Surrogate-model predictions

surrogate r2SCAN+rVV10 gives cubic ZrIr₃ (110) on hexagonal LiO (112̄0) (remark: this method failed a lab check: work of separation) a work of separation of 4.66 J m-2.
surrogate r2SCAN+rVV10 predicts that I4/mcm Ta2Ni(211) on Fm-3m TaN(100) has a work of separation of 3.58 J m-2.
surrogate r2SCAN+rVV10 gives Tl (0001) in contact with TiAl-terminated Ti₃AlN (001) (remark: this method has passed no lab check, and failed one on pairs that react) a work of separation of 1.56 J m-2.
surrogate r2SCAN+rVV10 gives tetragonal Sn (101) on cubic VN (100) a work of separation of 0.89 J m-2.
surrogate r2SCAN+rVV10 gives cubic AlP (110) on cubic Rb₂Se (110) a work of separation of 0.79 J m-2.
surrogate r2SCAN+rVV10 predicts that TiSi₂ (001) (Fddd) on tetragonal YSi₂ (001) has a work of separation of 2.28 J m-2.
surrogate r2SCAN+rVV10 gives cubic VN (100) on orthorhombic Cs₂S (100) (remark: this method failed a lab check: work of separation) a work of separation of 0.35 J m-2.
surrogate r2SCAN+rVV10 gives tetragonal TaNi₂ (110) on cubic Al (111) a work of separation of 3.76 J m-2.
surrogate r2SCAN+rVV10 gives Au (001) in contact with MoN (101̄1) (remark: this method has passed no lab check, and failed one on pairs that react) a work of separation of 2.55 J m-2.
surrogate r2SCAN+rVV10 gives tetragonal TaO₂ (101) on cubic Na (111) a work of separation of 0.9 J m-2.
surrogate r2SCAN+rVV10 predicts that cubic CoSi (100) on tetragonal MoO₂ (001) has a work of separation of 1.87 J m-2.
surrogate r2SCAN+rVV10 predicts that Fm-3m ZrC(100) on I4/mmm K2HgO2(001) (remark: this method failed a lab check: work of separation) has a work of separation of 0.42 J m-2.